Estimated by a model fitted to DFT

At the ML-estimated r2SCAN+rVV10 level, Pm-3m ErMg(110) on I4/mcm Cr5B3(101) shows a work of interfacial separation of 3.85 J/m².
According to ML-estimated r2SCAN+rVV10, Immm V3B4(110) on R-3m AgScO2(01-12) (remark: this method failed a lab check: work of separation) has a work of interfacial separation of 2.04 J/m².
At the ML-estimated r2SCAN+rVV10 level, Co2B(211)/NiB(111) shows a work of interfacial separation of 4.37 J/m².
According to ML-estimated r2SCAN+rVV10, Mo3Ga(100)/BaSnF6(01-12) (remark: this method failed a lab check: work of separation) has a work of interfacial separation of 0.92 J/m².
At the ML-estimated r2SCAN+rVV10 level, Pb(001) on V-ended SrVO3(001) (cubic perovskite structure) (remark: this method has passed no lab check, and failed one on pairs that react) shows a work of separation (WoS) of 0.59 J/m².
At the ML-estimated r2SCAN+rVV10 level, Nb4N5(100)/ScTe(10-10) shows a work of interfacial separation of 1.14 J/m².
At the ML-estimated r2SCAN+rVV10 level, TiO(201)/ScSi(010) shows a work of interfacial separation of 1.93 J/m².
According to ML-estimated r2SCAN+rVV10, hexagonal Co(0001)/FeNi3(100) has a work of interfacial separation of 4.92 J/m².
At the ML-estimated r2SCAN+rVV10 level, Pd3P2S8(0001)/KYS2(0001) shows a work of interfacial separation of 0.31 J/m².
At the ML-estimated r2SCAN+rVV10 level, LaPb3(100)/Nb3Te4(10-10) shows a work of interfacial separation of 1.18 J/m².
According to ML-estimated r2SCAN+rVV10, TaN(10-11) [P-62m]/Pd4Se(001) has a work of interfacial separation of 3.3 J/m².
At the ML-estimated r2SCAN+rVV10 level, TaNi3(010)/KBiS2(10-14) (remark: this method failed a lab check: work of separation) shows a work of interfacial separation of 2.67 J/m².
According to ML-estimated r2SCAN+rVV10, Fm-3m Co2FeAl(111) on P63/m Nb3Se4(11-20) has a work of interfacial separation of 2.01 J/m².
At the ML-estimated r2SCAN+rVV10 level, BaHBr(001)/ZnSb2O6(100) shows a work of interfacial separation of 0.78 J/m².
According to ML-estimated r2SCAN+rVV10, HfW2(110)/LaCuO3(10-14) has a work of interfacial separation of 5.8 J/m².
According to ML-estimated r2SCAN+rVV10, ThO2(110)/Bi2Al4O9(010) has a work of interfacial separation of 0.9 J/m².
At the ML-estimated r2SCAN+rVV10 level, NdAlO3(11-20)/cubic GaN(110) shows a work of interfacial separation of 2.13 J/m².
According to ML-estimated r2SCAN+rVV10, Fddd Sc2S3(001) on P21/c Ba2TiO4(10-1) has a work of interfacial separation of 1.43 J/m².
According to ML-estimated r2SCAN+rVV10, AgLaOS(001)/Li2O(111) has a work of interfacial separation of 0.78 J/m².
At the ML-estimated r2SCAN+rVV10 level, cubic ZnS(110)/SnTe(110) shows a work of interfacial separation of 0.33 J/m².
According to ML-estimated r2SCAN+rVV10, P21 HfZrO4(10-2) [ferroelectric hafnia (210)] on P63/mmc CuAlO2(11-20) has a work of interfacial separation of 2.02 J/m².
According to ML-estimated r2SCAN+rVV10, Pt(110)/NbSe3(001) has a work of interfacial separation of 2.05 J/m².
At the ML-estimated r2SCAN+rVV10 level, Pt(111)/KCl(001) (remark: this method failed a lab check: a work of adhesion's change between two substrates) shows a work of separation (WoS) of 0.52 J/m².
At the ML-estimated r2SCAN+rVV10 level, Ta(110)/AgAlTe2(110) (remark: this method failed a lab check: work of separation) shows a work of interfacial separation of 2.19 J/m².
According to ML-estimated r2SCAN+rVV10, TiAl3(001)/cubic LaAlO3(100) (remark: this method failed a lab check: work of separation) has a work of interfacial separation of 2.19 J/m².
According to ML-estimated r2SCAN+rVV10, CrB(010)/hexagonal Co(0001) has a work of interfacial separation of 5.79 J/m².
According to ML-estimated r2SCAN+rVV10, ZnAl2S4(110)/Cs2PtCl6(110) has a work of interfacial separation of 0.29 J/m².
According to ML-estimated r2SCAN+rVV10, ZrSi2(010)/MgSiN2(010) (remark: this method failed a lab check: work of separation) has a work of interfacial separation of 2.85 J/m².
At the ML-estimated r2SCAN+rVV10 level, P4/mmm CuAu(110) on P4/mbm YB4(110) shows a work of interfacial separation of 3.17 J/m².
According to ML-estimated r2SCAN+rVV10, Pm-3m VRh3(111) on Fm-3m Mg2Ge(111) (remark: this method failed a lab check: work of separation) has a work of interfacial separation of 2.24 J/m².
According to ML-estimated r2SCAN+rVV10, SrZnO2(001)/ThO2(111) has a work of interfacial separation of 1.5 J/m².
According to ML-estimated r2SCAN+rVV10, Re(0001)/NaTaO3(120) (remark: this method failed a lab check: a work of adhesion's change between two substrates) has a work of separation (WoS) of 1.21 J/m².